Output of a DFT surrogate for possibly hypothetical materials.

formula & symmetry & case & method & remark & result \\
\hline
Ni2GeO3 & C2/c & temperature: 300 & ML-r2SCAN & - & mean κ_lat at 300 K with no phonon–isotope scattering (r2SCAN phonon BTE) 6.2 W m-1 K-1 \\
amorphous Si56Y23Ti21 oxynitride with 25% N & - & - & ML-r2SCAN & a learned potential made the glass & form. energy -2.65 eV per atom \\
(130) orthorhombic Ca₃C₃Se surface & Cmmm, No. 65 & from the bulk band edges & ML-r2SCAN & - & VBM depth below vacuum 3.29 eV \\
monolayer ZrSe₃ in contact with Td-MoTe₂ & - & - & ML-r2SCAN+rVV10 with HSE06 band edges & this method failed a lab check & Schottky barrier height for electrons 0.40 eV \\
tetragonal K₂Ba₃Mo₃Re₂O₂₀ & I-4, No. 82 & - & ML-r2SCAN & - & formation enthalpy -2.43 eV per atom \\
RbTmO₂(10-14) covered by CuAu(110), lattice match 2 & - & - & ML-r2SCAN+rVV10 & this method failed a lab check & interfacial work of separation 0.98 J/m2 \\
SrMg2O3 & Immm & N on O's site, in the growth that favours it most & ML-r2SCAN with HSE06 band edges & further charges may be stable & E_form (EF at midgap) 1.32 eV \\
interface between Tl(0001) and ZnF₂(100) & - & - & ML-r2SCAN+rVV10 with HSE06 band edges & - & Schottky barrier height for electrons 0.25 eV \\
monoclinic ordered Ba₀.₅Sr₀.₅PtS₃ & C2, No. 5 & - & ML-HSE06 & - & estimated band gap 2.05 eV \\
CuZn(110) on AlF3(10−10) (rhombohedral trifluoride structure) & - & - & ML-r2SCAN+rVV10 with HSE06 band edges & - & Schottky barrier height for electrons 2.45 eV \\
monoclinic NaEr(PO₄)F & C2/m, No. 12 & - & ML-r2SCAN & - & hole eff. mass 6.8 m_e \\
triclinic CoOs₂F₁₂ & P-1, No. 2 & - & ML-r2SCAN & - & formation enthalpy -2.07 eV per atom \\
(001) orthorhombic ZrNi₂ surface & Pnma, No. 62 & - & ML-r2SCAN+rVV10 & - & specific surface energy 2.33 J/m2 \\
AcBO3 & P21/m & - & ML-r2SCAN & - & electron effective mass 0.58 m_e \\
a-Si₀.₅Sc₀.₅O₁.₅N₀.₁₇ on monolayer MoTe₂ & - & - & ML-r2SCAN with hybrid band edges & a learned potential made the glass; this method failed a lab check & conduction-band offset ΔEc (Si₀.₅Sc₀.₅O₁.₅N₀.₁₇ minus MoTe₂) 1.98 eV \\
orthorhombic RaCu₂Ge₂WO₁₀ & Pmn2₁, No. 31 & - & ML-r2SCAN & - & electron effective mass 8.8 m_e \\
film of Ti₅Si₃(0001) on Ca₂SnO₄(010) & - & - & ML-r2SCAN+rVV10 with HSE06 band edges & this method failed a lab check & Schottky barrier height for electrons 0.48 eV \\
orthorhombic YCoWO₆ & Pna2₁, No. 33 & - & ML-DD-r2SCANH with spin-orbit coupling & - & estimated band gap 3.28 eV \\
YSb(100) covered by Ta₅Si₃(101) & - & - & ML-r2SCAN+rVV10 & this method failed a lab check & interfacial work of separation 2.09 J/m2 \\
rhombohedral Ba₃SnSe₃S & R3m, No. 160 & - & ML-G0W0 with spin-orbit coupling & - & estimated band gap 2.01 eV \\
film of ThGe(100) on BeS(110) & - & - & ML-r2SCAN+rVV10 with HSE06 band edges & this method failed a lab check & Schottky barrier height for electrons 1.31 eV \\
Rh3RuPd2 & R3m & - & ML-r2SCAN & - & formation enthalpy 0.05 eV per atom \\
tetragonal RaMnHgTe₇ & P-4m2, No. 115 & - & ML-r2SCAN & - & estimated band gap 0.08 eV \\
tetragonal GeO₂(100) covered by K₂O(111) & - & - & ML-r2SCAN+rVV10 & this method failed a lab check & interfacial work of separation 0.58 J/m2 \\